Machine-learning estimates, not calculations

4H-SiC, Ga_C-Ti_Si pair; ML-estimated HSE06 (remark: shallow levels aren't counted); transition level above valence band (+1/0): 0.71 eV